Estimates, from a fitted model

# ML-estimated lattice thermal conductivity [W/(m K)]
Fe0.29Cr0.71Sb2 | 2.4
GeSbTe3 | 0.75
AlNiAs6 | 4.8
CuTi1.86Sn0.14S4 | 3.2
SrCu2Se2 | 1.5
In1.82Cu0.18Se2.7 | 1.6
Pt0.995Ru0.005As2 | 20
FeNiBi4 | 1.4
Na4GeS4 | 1.0
trigonal Zr0.96Ta0.04Se1.91S0.09 (P-3m1, #164) | 3.0
SiLaTe3 | 1.1
Co0.83Pt0.17Sb3 | 4.5
Yb0.94Cr0.8Fe3.2Sb12.07 | 1.2
GeTe13AgAl16Sb9 | 2.0
Cu0.01Bi2Te1.6Se0.4S | 0.75
Sr3Al2P4 | 2.0
YbCa2Sb2 | 2.0
SrMnAs | 4.5
SiNiIr | 4.5
Ga3Ge | 3.1
CaBiGaS4 | 1.2
Ca4Si3Au5 | 2.8
orthorhombic ZnCuP (Pnma, #62) | 2.0
GeSeS | 2.8